| compound | symmetry | case | method | result |
|---|---|---|---|---|
| triclinic Lu$_{4}$Zr$_{3}$O$_{12}$ | P-1, no. 2 | temperature: 300 | ML-r²SCAN | average lattice thermal conductivity κ$_{L}$ at room temperature without isotope scattering (Boltzmann transport equation, r2SCAN) 4.7 W/(m K) |
| In2HfO5 | P21/c | at 300 K | ML-r²SCAN | monoisotopic lattice thermal conductivity 2.15 W/(m K) |
| La2AgGaS5 | Cmc21 | at 300 K | ML-r2SCAN+rVV10 | monoisotopic lattice thermal conductivity 1.28 W/(m K) |
| rhombohedral Sr$_{2}$OS | R-3m, no. 166 | - | ML-r2SCAN+rVV10 | average lattice thermal conductivity κ$_{L}$ at room temperature without isotope scattering (Boltzmann transport equation, r2SCAN) 6.9 W/(m K) |
| rhombohedral BiYO$_{3}$ | R3c, no. 161 | at 300 K | ML-r²SCAN | monoisotopic lattice thermal conductivity 3.21 W/(m K) |
| NaSr12Si4O18(SO4)2F | R-3m | at 300 K | ML-r²SCAN | monoisotopic lattice thermal conductivity 1.14 W/(m K) |
| monoclinic Bi$_{2}$FeTa$_{3}$O$_{12}$ | Pc, no. 7 | at 300 K | ML-r²SCAN | monoisotopic lattice thermal conductivity 1.74 W/(m K) |
| trigonal Zn$_{2}$SeS | P3m1, no. 156 | - | ML-r2SCAN+rVV10 | average lattice thermal conductivity κ$_{L}$ at room temperature without isotope scattering (Boltzmann transport equation, r2SCAN) 19.4 W/(m K) |
| monoclinic Y$_{3}$ScS$_{6}$ | P2$_{1}$/m, no. 11 | at 300 K | ML-r²SCAN | monoisotopic lattice thermal conductivity 3.16 W/(m K) |
| triclinic CdMn$_{2}$CrO$_{6}$ | P1, no. 1 | at 300 K | ML-r2SCAN+U | monoisotopic lattice thermal conductivity 6.8 W/(m K) |
| rhombohedral Na$_{3}$Li$_{3}$V$_{2}$F$_{12}$ | R-3c, no. 167 | at 300 K | ML-r2SCAN+U | monoisotopic lattice thermal conductivity 1.51 W/(m K) |
| tetragonal SrZn$_{2}$V$_{2}$S$_{8}$ | I4$_{1}$cd, no. 110 | at 300 K | ML-r²SCAN | monoisotopic lattice thermal conductivity 0.58 W/(m K) |
| orthorhombic ZnSi$_{2}$ | Pna2$_{1}$, no. 33 | temperature: 300 | ML-r2SCAN+rVV10 | average lattice thermal conductivity κ$_{L}$ at room temperature without isotope scattering (Boltzmann transport equation, r2SCAN) 20.0 W/(m K) |
| triclinic Sc$_{3}$AsSe$_{6}$ | P1, no. 1 | temperature: 300 | ML-r2SCAN+rVV10 | average lattice thermal conductivity κ$_{L}$ at room temperature without isotope scattering (Boltzmann transport equation, r2SCAN) 1.78 W/(m K) |
| monoclinic SrAg$_{2}$MnV$_{2}$O$_{8}$ | C2/c, no. 15 | at 300 K | ML-r2SCAN+U | monoisotopic lattice thermal conductivity 1.10 W/(m K) |
| monoclinic SrNbVO$_{6}$ | P2$_{1}$/c, no. 14 | at 300 K | ML-r²SCAN | monoisotopic lattice thermal conductivity 1.95 W/(m K) |
| cubic Mg$_{3}$ZnS$_{4}$ | P-43m, no. 215 | - | ML-r2SCAN+rVV10 | average lattice thermal conductivity κ$_{L}$ at room temperature without isotope scattering (Boltzmann transport equation, r2SCAN) 18.8 W/(m K) |
| AlMnY3S7 | P-3m1, #164 | for T = 300 K | ML-r2SCAN+rVV10 | monoisotopic lattice thermal conductivity 2.26 W/(m K) |
| trigonal Sr$_{2}$Al$_{3}$Ga$_{5}$As$_{8}$ | P3m1, no. 156 | temperature: 300 | ML-r2SCAN+rVV10 | average lattice thermal conductivity κ$_{L}$ at room temperature without isotope scattering (Boltzmann transport equation, r2SCAN) 8.0 W/(m K) |
| orthorhombic lithium trisilicate | Immm, no. 71 | at 300 K | ML-r²SCAN | monoisotopic lattice thermal conductivity 5.1 W/(m K) |
| LiCu2SbO4 | C2/c | - | ML-r²SCAN | average lattice thermal conductivity κ$_{L}$ at room temperature without isotope scattering (Boltzmann transport equation, r2SCAN) 9.5 W/(m K) |
| VOBr3 | I41/a | temperature: 300 | ML-r²SCAN | average lattice thermal conductivity κ$_{L}$ at room temperature without isotope scattering (Boltzmann transport equation, r2SCAN) 0.79 W/(m K) |
| tetragonal ZnCdPt$_{6}$S$_{8}$ | I4/mmm, no. 139 | at 300 K | ML-r2SCAN+rVV10 | monoisotopic lattice thermal conductivity 12.9 W/(m K) |
| rhombohedral Mg$_{2}$HgO$_{3}$ | R-3m, no. 166 | at 300 K | ML-r²SCAN | monoisotopic lattice thermal conductivity 16.8 W/(m K) |
| tetragonal HgZn$_{4}$TeSe$_{4}$ | I-4m2, no. 119 | at 300 K | ML-r2SCAN+rVV10 | monoisotopic lattice thermal conductivity 2.37 W/(m K) |
| Ca7SnMo8O32 | I-4 | at 300 K | ML-r²SCAN | monoisotopic lattice thermal conductivity 1.41 W/(m K) |
| rhombohedral KInSe$_{2}$ | R-3m, no. 166 | at 300 K | ML-r²SCAN | monoisotopic lattice thermal conductivity 2.08 W/(m K) |
| orthorhombic HgPbP$_{14}$ | Pnma, no. 62 | at 300 K | ML-r2SCAN+rVV10 | monoisotopic lattice thermal conductivity 1.72 W/(m K) |
| Zn4AsSe2I | I-42m | at 300 K | ML-r²SCAN | monoisotopic lattice thermal conductivity 3.8 W/(m K) |
| monoclinic At$_{2}$Br | C2, no. 5 | at 300 K | ML-r2SCAN+rVV10 | monoisotopic lattice thermal conductivity 0.42 W/(m K) |
| rhombohedral V$_{2}$Bi$_{8}$P$_{2}$S$_{11}$O$_{11}$ | R3m, no. 160 | - | ML-r²SCAN | average lattice thermal conductivity κ$_{L}$ at room temperature without isotope scattering (Boltzmann transport equation, r2SCAN) 0.67 W/(m K) |
| ZnAlSbTe | R3m | at 300 K | ML-r²SCAN | monoisotopic lattice thermal conductivity 16.7 W/(m K) |